# Learned estimates of DFT results for possibly hypothetical materials

ML-DFT-PBEsol gives a (10-12)-oriented trigonal Si16Ta7W surface in P3121 a surface formation energy of 2.37 J/m².
ML-r²SCAN+rVV10 predicts that Al2Ge2O5(OH)4 in bilayer form (remark: this method failed a lab check) has an ideal work of separation of 0.402 J/m².
ML-r²SCAN+rVV10 gives tetragonal AgCu3S5SeTe2 in I4mm an ωp of 2.00 eV.
ML-r²SCAN+rVV10 predicts that glassy Zr0.57Ba0.18Hf0.14Al0.11O1.765 (remark: a learned potential made the glass) has an elastic modulus of 106 GPa.
ML-DFT-r2SCAN gives a (11-20)-oriented rhombohedral GaMgPS surface in R3m (from the bulk band edges) an ionization potential of 5.64 eV.
ML-r²SCAN+rVV10 predicts that a (11-20)-oriented trigonal ordered CdSe0.8Te0.2 surface in P3m1 has a surface formation energy of 0.38 J/m².
ML-DFT-r2SCAN predicts that tetragonal CuEuFTe in P4/nmm has a bulk elastic modulus of 57 GPa.
ML-DFT-r2SCAN predicts that a (103)-oriented orthorhombic Ga5Ru6V surface in Immm has a surface formation energy of 2.24 J/m².
ML-DFT-r2SCAN predicts that the (11-20) surface of ZrGeO4 in P63/m (from the bulk band edges) has an ionization potential of 8.37 eV.
ML-r²SCAN+rVV10 with HSE06 band edges predicts that MgBe2N2 (0001)/trigonal SiO2 (10-10) has a ΔEv (MgBe2N2 relative to SiO2) of 2.72 eV.
ML-DFT-r2SCAN predicts that tetragonal Ag11BeMg4 in P42/mmc has an ωp of 7.14 eV.
ML-DFT-r2SCAN predicts that monoclinic Ba3NNb5O14 in P21/c has an electron band mass of 1.21 m_0.
ML-DFT-HSE06 gives tetragonal Cs2F7RbSi in P4/mbm a predicted electronic band gap of 7.79 eV.
ML-DD-RSH-CAM gives a H interstitial (H_i) in triclinic As3O16P3Rb2 in P1 (remark: further charges may be stable) an ε(+1/0) − Ev of 5.82 eV.
ML-DFT-r2SCAN predicts that a dilute In solute in Ag in Fm-3m has a solution energy referenced to the solute's elemental chemical potential of -0.28 eV.
ML-r²SCAN with hybrid band edges gives amorphous Ta0.7Ca0.3O1.25N0.53 on GaN (remark: a learned potential made the glass; this method failed a lab check) a ΔEc (Ta0.7Ca0.3O1.25N0.53 minus GaN) of 1.00 eV.
ML-r²SCAN+rVV10 gives glassy Se42Si12Te46 (remark: a learned potential made the glass) an elastic modulus of 15.5 GPa.
ML-r²SCAN with HSE06 band edges gives a N dopant on a Se site (NSe) in tetragonal Al2Se3 in I41/amd (in the growth environment that most promotes this defect) (remark: further charges may be stable) a formation energy ΔEf with the Fermi level at the center of the bandgap of 1.55 eV.
ML-DFT-r2SCAN predicts that rhombohedral Bi15CoCr2La14O48 in R-3m has a rigidity modulus of 39.6 GPa.
ML-r²SCAN+rVV10 with HSE06 band edges gives Cu (111) in contact with wolframite-structured InTaO4 (010) an n-type Schottky barrier of 1.98 eV.
ML-DFT-r2SCAN gives a neutral Sr vacancy in SrPt5As3 in Cmcm (Sr-rich) an energy of formation of 3.69 eV.
ML-r²SCAN+rVV10 with HSE06 band edges gives a Zr2InN (0001)/ZnSe (110) stack (remark: this method failed a lab check) an n-type Schottky barrier of 0.17 eV.
ML-DFT-r2SCAN gives orthorhombic BBaLaPd5SiSr in Pmmn a formation energy of -0.73 eV atom⁻¹.
ML-HSE06 + SOC gives Hg0.5625Zn0.4375S/MgS0.875Te0.125 on GaAs(001) (remark: this method failed a lab check) a ΔEc (MgS0.875Te0.125 relative to Hg0.5625Zn0.4375S) of 1.66 eV.
ML-r²SCAN+rVV10 gives PrBr3 (10-10) on top of CdTe (110) (remark: this method failed a lab check) a work of separation W_sep of 0.18 J/m².
an ML model of a learned potential predicts that amorphous Si59Ta31Ti10 oxide has a mass density ρm of 3.76 g/cm³.
ML-DD-RSH-CAM predicts that Ba on Zn's site in Ba2ZnS3 in Pnma (remark: further charges may be stable) has an ε(+1/0) − Ev of 0.65 eV.
ML-r²SCAN+rVV10 with HSE06 band edges gives a β-W (111)/YNbO4 (010) stack (remark: this method failed a lab check) an n-type Schottky barrier of 0.72 eV.
ML-r²SCAN+rVV10 gives triclinic C7H7BrN2S in P-1 a bulk elastic modulus of 12.4 GPa.
ML-r²SCAN with HSE06 band edges gives an Y dopant on a La site (YLa) in monoclinic FLaO in P21/c (in the growth environment that most promotes this defect) (remark: further charges may be stable) a formation energy ΔEf with the Fermi level at the center of the bandgap of 0.22 eV.
ML-DFT-r2SCAN predicts that monoclinic K5PaS5 in C2/m has a formation energy of -1.60 eV atom⁻¹.
ML-r²SCAN+rVV10 with HSE06 band edges predicts that a Ti8C5 (0001)/LaGaN2 (010) [Pmc21] [wurtzite (10-10)] stack (remark: this method failed a lab check) has an n-type Schottky barrier of 0.54 eV.